Machine-learning estimates, not calculations

{"compound": "3C-SiC", "space_group": "No. 216", "system": "migration of the F_Si–V_Si pair, q=-1", "method": "ML-estimated r²SCAN", "migration barrier [eV]": 5.79}
{"compound": "monoclinic HfO2", "system": "selenium-tantalum pair (Se_O–Ta_Hf)", "method": "ML-HSE06", "remark": "shallow levels aren't counted", "acceptor ionization energy (0/-1) [eV]": 4.88}